These calculated values have been blurred a little, so none is exact

approximate HSE06 gives Si in place of one Hf atom next to substitutional Si on the Hf sublattice in monoclinic HfO2 a binding energy for all-neutral constituents of 0.55 eV.
approximate HSE06 gives the Si_Ga-V_N pair in wurtzite GaN a binding energy (positive if they attract) (between neutral defects) of -0.2 eV.
approximate DFT-HSE06 gives the carbon self-interstitial neighboring vanadium substituting for silicon in 4H-silicon carbide a transition level above valence band (+3/+2) of 0.39 eV.
approximate HSE06 predicts that O substituting for N immediately neighbouring one N atom in an interstitial position in 2H-AlN has a binding energy of the pair in charge state 0 of 1.15 eV.
approximate HSE06 predicts that a single Al vacancy with the H interstitial as its nearest neighbour in sapphire (Al2O3) has a transition level above valence band (0/-1) of 1.1 eV.
approximate HSE06 predicts that a C atom at an interstitial site beside Be at a C site in diamond has a Fermi-level-dependent binding energy at the conduction band's bottom of -0.32 eV.
approximate HSE06 predicts that a nearest-neighbor pair of Zn at an In site and a N_O substitution in bixbyite In2O3 has a thermodynamic +4/+3 level above the valence band of 0.77 eV.
approximate HSE06 gives the Hf vacancy and the O vacancy on neighbouring sites in Hf0.5Zr0.5O2 in hafnia's polar orthorhombic form, with Hf and Zr in alternate (001) planes (remark: v_Hf can rearrange into a lower defect) a fixed-charge binding energy (q = -3) of 1.39 eV.
approximate r2SCAN predicts that Hf migration by the interstitial mechanism in Sc2O3 (Ia-3) (bixbyite, charge +4) (remark: In r2SCAN another form that isn't compact lies up to 0.1 eV below the one that the barrier counts from) has a migration barrier (in all three dimensions) of 2.95 eV.
approximate HSE06 predicts that interstitial C next to interstitial N in silicon has an equilibrium binding energy at mid-gap of 3.94 eV.
approximate r2SCAN predicts that the +1 state of Cr_int in BN (P63/mmc) (hexagonal, unpaired electrons: 5) has a rate-limiting migration barrier (within the (0 0 1) plane) of 0.2 eV.
approximate HSE06 predicts that the Zn_Ga-V_Ga complex in zinc-blende GaAs (remark: Zn_Ga–v_Ga can rearrange into a lower defect) has an energy of the -3/-4 transition above the valence band top of 1.28 eV.
approximate r2SCAN predicts that He in interstitial configuration in the 0 charge state in Si3N4 (β-phase) has a migration energy (along [0 0 1]) of 0.57 eV.
approximate HSE06 predicts that a single C atom replacing Si adjacent to a single F atom replacing O in quartz (SiO2) (P3221) (remark: the host may rearrange around F_O(0)) has a binding energy (positive if they attract) (between neutral defects) of 2.18 eV.
approximate HSE06 gives a Mo_Ga substitution in beta-Ga2O3 (C2/m) a position of the +1/0 level above the VBM of 2.91 eV.
approximate HSE06 gives a complex of F on the O site and W at an In site in crystalline InGaZnO4, with Ga and Zn ordered in rows (remark: F_O–W_In(+4) may not be converged; W_In(+3) may not be converged) a binding energy (positive if they attract) (F_O(+1) + W_In(+3) → F_O–W_In(+4)) of -1.28 eV.
approximate r2SCAN predicts that Y on Zr moving with a neighbouring V_Zr in the -5 charge state in ZrO2 (P21/c) (monoclinic) (remark: The guest and the vacancy have formal charges of one sign, so they may repel, and be kept together only by the definition) has an energy barrier for diffusion (excluding formation) (along [0 0 1]) of 2.41 eV.